{"formula": "Ni12Zn9Ga2Si", "sg": "Pmm2", "case": "(001) slab", "xc": "ML-r2SCAN meta-GGA", "ΔE_H* (r2SCAN) [eV]": -0.58}
{"formula": "MgCuSn", "sg": "F-43m", "case": "(100) slab", "xc": "ML-RPBE", "H adsorption energy (RPBE) [eV]": -0.11}
{"formula": "Ga2GeO", "sg": "Pnma", "case": "(210) slab", "xc": "ML-RPBE", "N adsorption energy (RPBE) [eV]": 0.57}
{"formula": "Fe2Ga2Ge", "sg": "P-3m1", "case": "(11-20) slab", "xc": "an ML model of the study of adsorption in HSE06+D4 (starting from r²SCAN's structures)", "E_ads of OH (HSE06+D4) [eV]": -0.49}
{"formula": "TiTa5C5", "sg": "C2/m", "case": "(001) slab", "xc": "an ML model of the study of adsorption in HSE06+D4 (starting from r²SCAN+rVV10's structures)", "E_ads(S) from HSE06+D4 [eV]": -3.00}
{"formula": "Fe2B", "sg": "I4/mcm", "case": "(101) surface", "xc": "ML-r2SCAN meta-GGA", "ΔE_H* (r2SCAN) [eV]": -0.58}
{"formula": "Ta2ReRu", "sg": "Fm-3m", "case": "(110) surface", "xc": "an ML model of the study of adsorption in HSE06 (starting from r²SCAN's structures)", "energy of hydrogen adsorption with the Heyd–Scuseria–Ernzerhof (HSE06) functional [eV]": -1.14}
{"formula": "Pd5S8", "sg": "I4_1/amd", "case": "(101) slab", "xc": "ML-RPBE", "N adsorption energy (RPBE) [eV]": 1.52}
{"formula": "Li3Al3Co4Pt", "sg": "R3m", "case": "(11-20) surface", "xc": "an ML model of the study of adsorption in HSE06 (starting from r²SCAN's structures)", "energy of sulfur adsorption with the Heyd–Scuseria–Ernzerhof (HSE06) functional [eV]": -2.68}
{"formula": "SiIn2", "sg": "P6_3/mmc", "case": "(10-10) slab", "xc": "ML-r2SCAN meta-GGA", "ΔE_O* (r2SCAN) [eV]": -0.58}
{"formula": "Sc3Si4Ni9Sb2", "sg": "R3m", "case": "(21-31) surface", "xc": "ML-RPBE", "H adsorption energy (RPBE) [eV]": -0.57}
{"formula": "ordered MgSi0.5Sn0.5Rh2", "sg": "P6_3/mmc", "case": "(10-10) slab", "xc": "ML-r2SCAN meta-GGA", "ΔE_F* (r2SCAN) [eV]": -1.45}